ML-r2SCAN gives La6MgZr2S14 (Cmce, no. 64) a shear modulus of 33.7 GPa.

ML-r²SCAN+rVV10 predicts that amorphous Si60B25Mg15 oxynitride with 6% N (remark: a learned potential made the glass) has a formation energy of -2.72 eV/atom.

ML-r²SCAN+rVV10 gives K4(CO3)2·3H2O (C2/c) a mean electron effective mass of 0.60 electron masses.

ML-r2SCAN gives Sm2Y2S3O16 (R-3c) a mean lattice thermal conductivity with one isotope of each element at 300 K by the Boltzmann equation in r2SCAN of 1.05 W/(m K).

ML-HSE06 predicts that WRe3Tc2B9 (P63mc, no. 186) has a predicted band gap of 0.00 eV.

ML-r2SCAN predicts that the (0001) Li12Cd6Y surface (R-3, no. 148) has an adsorption energy of H by r2SCAN of -0.73 eV.

ML-r²SCAN+rVV10 gives the TiOCl bilayer (remark: this method failed a lab check) a work of separation of 0.223 J/m².

ML-r²SCAN+rVV10 predicts that the SrBi2Se2S2 bilayer (remark: this method failed a lab check) has a work of separation of 0.295 J/m².

ML-HSE06 gives Ni on Ca's site in Ca5Sn2As6 (Pbam) (remark: further charges may be stable) a transition level above valence band (0/-1) of 0.32 eV.

ML-r2SCAN predicts that amorphous Ta54Pb35Mo11 oxide (remark: a learned potential made the glass) has a static dielectric constant of 20.2.

ML-r²SCAN+rVV10 predicts that the (010) IrSiS surface (P21/c, no. 14) has an ionization potential of 5.51 eV.

ML-r²SCAN with HSE06 band edges gives a sulfur substitutional on oxygen in ordered inverse spinel Zn2SnO4 (P4122, no. 91) (in the growth environment that most promotes this defect) (remark: further charges may be stable) a formation energy with Fermi level in mid gap of 1.41 eV.

ML-r2SCAN gives the interface between LaTi and amorphous SiO2 (remark: a learned potential made the glass) a unrelaxed work of separation of 2.60 J/m².

ML-r²SCAN+rVV10 predicts that the (30-31) Cs3Tc2Br9 surface (P63/mmc, no. 194) (from the bulk band edges) has an ionization potential of 5.44 eV.

ML-HSE06 predicts that a barium-on-selenium antisite in ZnBaSe2 (P-4m2, no. 115) (remark: further charges may be stable) has a transition level above valence band (+1/0) of 1.85 eV.

ML-r2SCAN gives the interface between InW and amorphous HfO2 (remark: a learned potential made the glass) a unrelaxed work of separation of 0.59 J/m².

ML-r2SCAN predicts that RhPO4 (Cmcm, no. 63) (remark: without LO-TO splitting) has a highest zone-center phonon frequency of 1125 cm⁻¹.

ML-r2SCAN gives CaBi4Te7 (P-3m1, no. 164) an electronic permittivity by r2SCAN of 17.9.

ML-r²SCAN with HSE06's shift gives amorphous Co43Te57 (remark: a learned potential made the glass; this method failed a lab check) a predicted Tauc gap of 1.45 eV.

ML-r²SCAN+rVV10 with HSE06 band edges gives a nitrogen substitutional on tellurium in SiAsTe3 (R-3, no. 148) (in the growth environment that most promotes this defect) (remark: further charges may be stable) a formation energy with Fermi level in mid gap of 2.87 eV.

ML-r²SCAN+U gives Ca17V9Mo4O47 (P63/m, no. 176) a bulk modulus of 126 GPa.

ML-r2SCAN predicts that the interface between crystalline Ag3Ni and amorphous ZrO2, with 7 O/nm² at the interface (remark: a learned potential made the glass; this method failed a lab check) has an effective work function of 5.79 eV.

ML-r²SCAN+rVV10 gives Mn2SnS4 (Pnma, no. 62) (300 K) an isotopically pure lattice thermal conductivity of 1.82 W/(m K).

ML-r²SCAN+rVV10 predicts that Li3Sn2GeSb3 (P31m, no. 157) has a predicted band gap of 0.00 eV.